Surrogate-model predictions

According to ML-estimated r2SCAN+rVV10, Ca3VN3(010) grown on TeO3(0001) has a work of separation W_sep of 3.78 J/m². At the ML-estimated r2SCAN+rVV10 level, Ta2N(11-2-1) grown on Ru(0001) shows a work of separation W_sep of 4.91 J/m². At the ML-estimated r2SCAN+rVV10 level, CoGa3(001) grown on InGaSb2(001) [zincblende (100)] (remark: this method failed a lab check: work of separation) shows a work of separation W_sep of 1.76 J/m². At the ML-estimated r2SCAN+rVV10 level, V3S(100) grown on BiOI(001) (remark: this method failed a lab check: work of separation) shows a work of separation W_sep of 0.92 J/m². At the ML-estimated r2SCAN+rVV10 level, Pd4S(100) grown on HfSe3(001) (remark: this method failed a lab check: work of separation) shows a work of separation W_sep of 1.34 J/m². At the ML-estimated r2SCAN+rVV10 level, Ti5Si4(001) grown on Na(100) shows a work of separation W_sep of 1.23 J/m². According to ML-estimated r2SCAN+rVV10, YbSi2(10-11) grown on ZnCl2(100) (remark: this method failed a lab check: work of separation) has a work of separation W_sep of 0.99 J/m². At the ML-estimated r2SCAN+rVV10 level, Pd(111) on PtSi(210) (MnP structure) (remark: this method has passed no lab check, and failed one on pairs that react) shows a work of separation W_sep of 3.49 J/m². According to ML-estimated r2SCAN+rVV10, Pm-3m Ti3AlC(111) on P63/mmc Hf3Al3C5(0001) has a work of separation W_sep of 3.32 J/m². At the ML-estimated r2SCAN+rVV10 level, CuPd(110) on Ta-ended Ta2AlC(0001) (211 MAX structure) (remark: this method has passed no lab check, and failed one on pairs that react) shows a work of separation W_sep of 4.82 J/m². According to ML-estimated r2SCAN+rVV10, LiPb(10-11) grown on TbHg(110) has a work of separation W_sep of 1.53 J/m². At the ML-estimated r2SCAN+rVV10 level, cubic TaN(100) grown on ScAl3(111) shows a work of separation W_sep of 2.1 J/m². According to ML-estimated r2SCAN+rVV10, the Ni(001)/W-terminated W2B(001) interface (remark: this method has passed no lab check, and failed one on pairs that react) has a work of separation W_sep of 5.29 J/m². According to ML-estimated r2SCAN+rVV10, Fm-3m Cu(100) on Fm-3m YB12(100) has a work of separation W_sep of 3.04 J/m². At the ML-estimated r2SCAN+rVV10 level, LiAlGe(110) grown on NaRhO2(10-14) shows a work of separation W_sep of 2.05 J/m². At the ML-estimated r2SCAN+rVV10 level, BaZrO3(100) grown on RbHoS2(0001) shows a work of separation W_sep of 0.38 J/m². According to ML-estimated r2SCAN+rVV10, La(001) on LiF(110) (rock salt structure) (remark: this method failed a lab check: a work of adhesion's change between two substrates) has a work of separation W_sep of 0.62 J/m². At the ML-estimated r2SCAN+rVV10 level, ZrSiSe(001) grown on PdHg(101) shows a work of separation W_sep of 0.7 J/m². At the ML-estimated r2SCAN+rVV10 level, P21/c Ca3WO6(010) on I-42m Cu2ZnGeSe4(001) shows a work of separation W_sep of 0.78 J/m². At the ML-estimated r2SCAN+rVV10 level, SrP(10-10) grown on Sr2SnS4(010) shows a work of separation W_sep of 0.98 J/m². According to ML-estimated r2SCAN+rVV10, LaCuOS(001) grown on Na2O(111) has a work of separation W_sep of 1.19 J/m². At the ML-estimated r2SCAN+rVV10 level, Sr2Nb2O7(010) grown on YNiBi(110) shows a work of separation W_sep of 0.99 J/m². According to ML-estimated r2SCAN+rVV10, LaMg2(111) grown on BaMg2Sb2(0001) (remark: this method failed a lab check: work of separation) has a work of separation W_sep of 1.19 J/m². At the ML-estimated r2SCAN+rVV10 level, CuGaSe2(110) grown on AgCl(110) shows a work of separation W_sep of 0.83 J/m².